None of the values below was calculated or measured; each is a machine-learned estimate of what the named method would yield. Some random noise has been added.

The short answer is that the ML-DFT-HSE06 complex binding energy (energy cost of separating the pair) for neutral pair from neutral constituents for N on O's site next to interstitial Mn in β-Ga2O3 (C2/m) is 3.2 eV.
With exchange and correlation described by ML-DFT-HSE06, the binding energy (positive if they attract) (between neutral defects) for a complex of interstitial vanadium and substitutional Li on the B site in zinc-blende boron nitride is 8.1 eV.
Modelling a substitutional Be impurity paired with a N interstitial defect (Be(C)–N(i)) in diamond (carbon) with ML-DFT-HSE06, one finds that the binding energy E_b (positive = bound) for neutral pair from neutral constituents is 4.90 eV.
The ML-DFT-HSE06 prediction for the Eb for neutral defects (positive means attraction) of Y on Sn's site next to interstitial Ag in rutile SnO2 (P42/mnm) is 3.08 eV.
In ML-DFT-HSE06, the binding energy (positive if they attract) (between neutral defects) associated with the Nb–Au complex (Nb_Si–Au_i) in hafnon (hafnium orthosilicate) is 3.65 eV.
At the ML-DFT-HSE06 level, the E_bind (neutral pair from neutral constituents, energy cost of separating the pair) for H on As's site next to interstitial W in zinc-blende AlAs (F-43m) is 1.9 eV.
What does ML-DFT-HSE06 give for the E_bind for neutral defects (positive if bound) of the vacancy–Co complex (V_O–Co_i) in fluorite ceric oxide? about 0.89 eV.
Here the binding energy (positive if they attract) (between neutral defects) for As on O's site next to interstitial N in rutile SnO2 (P42/mnm) is given by ML-DFT-HSE06 as 3.0 eV.
Next is the La–F complex (La<sub>Sn</sub>–F<sub>i</sub>) in α-tin monoxide (No. 129), where ML-DFT-HSE06 puts the binding energy (positive if they attract) (between neutral defects) at 1.59 eV.
Next is Ge on Mg's site next to P on Mg's site in MgO (Fm-3m), where ML-DFT-HSE06 puts the binding energy (neutral defects, isolated defects minus complex) at 1.4 eV.
In this work, the binding energy (positive if they attract) (between neutral defects) for a vacancy–calcium defect pair (Vac_C–Ca_C) in diamond (C) at the ML-DFT-HSE06 level is 7.92 eV.
The ML-DFT-HSE06 data give the binding energy for neutral defects (positive if bound) for yttrium substituting for gallium next to calcium substituting for gallium (Y_Ga–Ca_Ga) in beta-Ga2O3 as -0.43 eV.
For a Se dopant on an As site paired with a Sb dopant on an In site in CuAu-type In$_{0.5}$Ga$_{0.5}$As (compositionally ordered alloy), the association energy (positive means attraction) for neutral defects expected from ML-DFT-HSE06 is 0.5 eV.
ML-DFT-HSE06 binding energy (neutral pair from neutral constituents, positive if bound) for a pair made of Pd in an interstitial position and Ti in an interstitial position in wurtzite BeO (P6₃mc, hexagonal): about 1.42 eV.
Density functional theory with ML-DFT-HSE06 puts the binding energy (neutral pair from neutral constituents, energy released on pairing) for B on Ga's site next to Sr on Ga's site in zinc-blende GaAs (F-43m) at 0.5 eV.
